According to ML-HSE06 hybrid DFT, the In<sub>Sn</sub> defect in Mg<sub>2</sub>SnSiAs<sub>4</sub> (I-4) (remark: further charges may be stable) has an E(0/−) - E<sub>VBM</sub> of 0.07 eV.

At the ML-r2SCAN+rVV10 level, the (010) surface of TlSbSeS (P-1) shows an ionization energy of 4.77 eV.

At the ML-r2SCAN+rVV10 with HSE06 band edges level, the cubic zinc selenide (100)/YCuSe<sub>2</sub>(100) (Pnma) heterojunction shows a valence band offset of ZnSe with respect to YCuSe<sub>2</sub> of -0.03 eV.

According to ML-HSE06 + SOC, the In<sub>x</sub>Ga<sub>1−x</sub>P (x = 0.6875)/In<sub>x</sub>Ga<sub>1−x</sub>P (x = 0.25) interface on InP(001) (remark: this method failed a lab check) has a valence band offset of In<sub>0.6875</sub>Ga<sub>0.3125</sub>P with respect to In<sub>0.25</sub>Ga<sub>0.75</sub>P of -0.19 eV.

According to ML-r2SCAN meta-GGA, La<sub>8</sub>Ni<sub>7</sub>Sn<sub>7</sub>GeP<sub>12</sub> (I4/mmm) has a bulk elastic modulus of 88 GPa.

At the ML-r2SCAN+rVV10 level, the (102) surface of Cu<sub>2</sub>Hg<sub>2</sub>SnSe<sub>5</sub> (P2<sub>1</sub>) shows a surface energy γ of 0.41 J/m^2.

At the ML-r2SCAN meta-GGA level, the In–Hf antisite pair in Hf<sub>6</sub>SiIn<sub>2</sub> (P-62m) (charge: 0) shows a total energy change on exchanging the positions of two nearby atoms of 2.06 eV.

According to an ML model of a learned potential, amorphous Si85Ti15 oxide has a mass density (ρ) of 2.28 g cm⁻³.

At the ML-r2SCAN meta-GGA level, Sr<sub>5</sub>V<sub>3</sub>O<sub>12</sub>F (P6<sub>3</sub>/m) shows an E<sub>form</sub> of -3.23 eV atom⁻¹.

According to ML-r2SCAN meta-GGA, CsHgF<sub>3</sub> (I-42m) has an estimated band-gap energy of 1.69 eV.

According to ML-r2SCAN+rVV10, amorphous Ge<sub>41</sub>Sb<sub>39</sub>Te<sub>20</sub> (remark: a learned potential made the glass) has a mass density (ρ) of 5.75 g cm⁻³.

According to ML-r2SCAN+rVV10, Ti<sub>9</sub>Ga<sub>5</sub>AgTe<sub>29</sub> (R-3m) has an unscreened plasma frequency of 1.34 eV.

According to ML-r2SCAN meta-GGA, Ta<sub>5</sub>Sb<sub>4</sub>/6H-SiC(0001) has an energy per unit interface area of 1.88 J/m^2.

According to ML-r2SCAN+rVV10, CaAu<sub>2</sub>AlSe<sub>4</sub> (I222) has an E<sub>form</sub> of -0.80 eV atom⁻¹.

According to ML-r2SCAN meta-GGA, KY3Al4Te2 (I-4) has an elastic shear modulus of 30.3 GPa.

According to ML-r2SCAN+rVV10 with HSE06 band edges, P63/mmc MnTe(11-20) on P63/mmc WS2(0001) has a valence band offset of MnTe with respect to WS<sub>2</sub> of 0.42 eV.

According to ML-r2SCAN meta-GGA, Mg<sub>2</sub>PdCuGa<sub>4</sub> (Amm2) has an elastic shear modulus of 39.2 GPa.

At the ML model of a dielectric-dependent hybrid + SOC level, the β-Ga<sub>2</sub>O<sub>3</sub>/β-AlGaO<sub>3</sub> interface on β-Al<sub>1.25</sub>In<sub>0.25</sub>Ga<sub>0.5</sub>O<sub>3</sub>(−201) (remark: this method failed a lab check) shows a conduction band offset of β-AlGaO<sub>3</sub> with respect to β-Ga<sub>2</sub>O<sub>3</sub> of 0.86 eV.

According to ML-r2SCAN+rVV10, the V<sub>C</sub><sup>0</sup> defect in ScPtC (Cmcm) (C-rich conditions) has a formation enthalpy of 0.86 eV.

According to ML-r2SCAN with HSE06 band edges, NbPd<sub>3</sub>/indium arsenide (001) (remark: this method failed a lab check) has an n-type Schottky barrier height of -0.31 eV.

At the ML-r2SCAN meta-GGA level, SrLaAu<sub>4</sub> (Imm2) shows an elastic shear modulus of 17.2 GPa.

According to ML-r2SCAN with HSE06 band edges, ZrNi/aluminum antimonide (110) (remark: this method failed a lab check) has an n-type Schottky barrier height of 0.78 eV.

At the ML-PBEsol + SOC level, TiW<sub>7</sub> (Im-3m) shows a resistivity ρ at 300 K of 5.8 micro-ohm cm.

At the ML model of the study of adsorption in HSE06+D4 (starting from r2SCAN's structures) level, the (41-50) surface of Al<sub>3</sub>GePd<sub>28</sub> (R3) shows a ΔE<sub>ads</sub> of F (HSE06-D4) of -0.65 eV.